Compound & Space group & System & Functional & Remark & (+/0) donor level above the valence band [eV] \\
\hline
AgInTeS & Cc & Sr$_{\mathrm{Ag}}$ & ML-r2SCAN+rVV10 with HSE06 band edges & further charges may be stable & 1.14 \\
Mg$_{2}$CdSe$_{3}$ & Cc & Ge$_{\mathrm{Mg}}$ & ML-HSE06 & further charges may be stable & 1.54 \\
β-indium sulphide & - & P$_{\mathrm{S}}$ & ML-HSE06 & further charges may be stable & 0.50 \\
MgCd4HgSe6 & Imm2 & Cd on Se's site & ML-r2SCAN+rVV10 with HSE06 band edges & further charges may be stable & 1.31 \\
RhPSe & Pbca & P$_{\mathrm{i}}$ & ML-r2SCAN+rVV10 with HSE06 band edges & further charges may be stable & 0.91 \\
ordered inverse spinel dimagnesium titanate & - & H$_{\mathrm{i}}$ & ML-DD-RSH-CAM & further charges may be stable & 5.06 \\
CdSiAsP & I212121 & Au on Si's site & ML-r2SCAN with HSE06 band edges & further charges may be stable & 0.49 \\
germanium oxide & P4$_{2}$/mnm & Cl$_{\mathrm{O}}$ & ML-r2SCAN with HSE06 band edges & further charges may be stable & 3.73 \\